According to ML-DFT-HSE06, F replacing O (F_O) in Be3 O6 Te1 in R-3, rhombohedral (remark: further charges may be stable) has a trap level E_t − E_v (+1/0) of 3.74 eV.
According to ML-r²SCAN with HSE06 band edges, Nb replacing Ti (Nb_Ti) in Ba1 Mg3 N4 Ti1 in Cm, monoclinic (remark: further charges may be stable) has a trap level E_t − E_v (+1/0) of 2.83 eV.
According to ML-r²SCAN+rVV10 with HSE06 band edges, Zr replacing Ho (Zr_Ho) in Ba1 Ho2 S4 in Pnma, orthorhombic (remark: further charges may be stable; 4f levels left out) has a trap level E_t − E_v (+1/0) of 2.22 eV.
At the ML-DFT-HSE06 level, a native Ir interstitial (Ir_i) in Ba1 Ir2 O5 in P-1, triclinic (remark: further charges may be stable) shows a trap level E_t − E_v (+1/0) of 0.88 eV.
According to ML-DD-RSH-CAM, Nb replacing Ti (Nb_Ti) in O8 Sn3 Ti1 in Immm, orthorhombic (remark: further charges may be stable) has a trap level E_t − E_v (+1/0) of 3.52 eV.
At the ML-r²SCAN with HSE06 band edges level, I replacing O (I_O) in lithia in Pnma, orthorhombic (remark: further charges may be stable) shows a trap level E_t − E_v (+1/0) of 6.31 eV.
At the ML-DFT-HSE06 level, Sr replacing Ag (Sr_Ag) in AGS in I-42d, tetragonal (remark: further charges may be stable) shows a trap level E_t − E_v (+1/0) of 2.26 eV.
According to ML-r²SCAN+rVV10 with HSE06 band edges, I on Se's site in Mg2P2Se6 in R-3 (remark: further charges may be stable) has a trap level E_t − E_v (+1/0) of 1.57 eV.
At the ML-DFT-HSE06 level, Al on Mg's site in Li2MgSiSeS3 in P63mc (remark: further charges may be stable) shows a trap level E_t − E_v (+1/0) of 3.11 eV.
According to ML-DFT-HSE06, Cl replacing S (Cl_S) in K1 S3 Te1 in P2_1/c, monoclinic (remark: further charges may be stable) has a trap level E_t − E_v (+1/0) of 0.62 eV.
At the ML-DD-RSH-CAM level, Ti on the Os site (Ti_Os) in Os1 S4 Ti1 in P1, triclinic (remark: further charges may be stable) shows a trap level E_t − E_v (+1/0) of 0.15 eV.
According to ML-DD-RSH-CAM, N on Ge's site in Zn2GeO4 in I-42d (remark: further charges may be stable) has a trap level E_t − E_v (+1/0) of 3.62 eV.
At the ML-DFT-r2SCAN level, a substitutional F atom (F_C) in carbon in Fd-3m, cubic (remark: further charges may be stable) shows a trap level E_t − E_v (+1/0) of 1.96 eV.
At the ML-DD-RSH-CAM level, interstitial H in YCuO2 in R-3m (remark: further charges may be stable) shows a trap level E_t − E_v (+1/0) of 2.13 eV.
At the ML-r²SCAN with HSE06 band edges level, a F vacancy (V_F) in rhodium(III) fluoride in R-3c, rhombohedral (remark: further charges may be stable) shows a trap level E_t − E_v (+1/0) of 1.07 eV.
At the ML-r²SCAN with HSE06 band edges level, Ge on the N site (Ge_N) in Ge2 N2 O1 in Cmc2_1, orthorhombic (remark: further charges may be stable) shows a trap level E_t − E_v (+1/0) of 1.88 eV.
According to ML-DFT-HSE06, F on O's site in Rb3ScTiAlO14 in P21212 (remark: further charges may be stable) has a trap level E_t − E_v (+1/0) of 0.89 eV.
According to ML-r²SCAN+rVV10 with HSE06 band edges, interstitial K in K2USb2Se6 in C2/m (remark: further charges may be stable) has a trap level E_t − E_v (+1/0) of 1.50 eV.
At the ML-DFT-HSE06 level, Fe replacing Cd (Fe_Cd) in Cd1 In1 P1 S1 in R3m, rhombohedral (remark: further charges may be stable) shows a trap level E_t − E_v (+1/0) of 0.32 eV.
According to ML-r²SCAN with HSE06 band edges, F replacing O (F_O) in Ni1 O4 U1 in Pbcm, orthorhombic (remark: further charges may be stable) has a trap level E_t − E_v (+1/0) of 1.96 eV.
At the ML-r²SCAN with HSE06 band edges level, Mn on Mg's site in SrMgP3O2N5 in P21/c (remark: further charges may be stable) shows a trap level E_t − E_v (+1/0) of 1.31 eV.
At the ML-DFT-HSE06 level, P replacing S (P_S) in Ba1 Pd1 S2 in Cmcm, orthorhombic (remark: further charges may be stable) shows a trap level E_t − E_v (+1/0) of 0.60 eV.
At the ML-r²SCAN with HSE06 band edges level, Al replacing Be (Al_Be) in beryllium telluride in F-43m, cubic (remark: further charges may be stable) shows a trap level E_t − E_v (+1/0) of 2.48 eV.
At the ML-DD-RSH-CAM level, vanadium replacing Np in K3 Np1 Pb2 S6 in C2/m, monoclinic (remark: further charges may be stable) shows a trap level E_t − E_v (+1/0) of 0.26 eV.